formula & symmetry & method & transverse sound speed [km/s] \\
\hline
cubic CCo$_{6}$Nb$_{2}$ & Fm$\bar{3}$m, #225 & ML-r²SCAN & 3.53 \\
hexagonal MoP$_{2}$Y$_{6}$ & P$\bar{6}$2m, #189 & ML-r²SCAN+rVV10 & 2.80 \\
tetragonal ScY$_{4}$ & I4/m, #87 & ML-r²SCAN & 2.31 \\
InAsSe2S2 & C2 & ML-r²SCAN+rVV10 & 1.67 \\
trigonal BiIrMgO$_{6}$ & P$\bar{3}$1c, #163 & ML-r²SCAN & 2.81 \\
Sr2Au3Ru4Ga & P-4m2 & ML-r²SCAN & 1.86 \\
tetragonal MnNb$_{2}$ & I4/mmm, #139 & ML-r²SCAN & 3.04 \\
tetragonal AlFeO$_{4}$Rh & P4$_{1}$22, #91 & ML-r²SCAN+U & 3.66 \\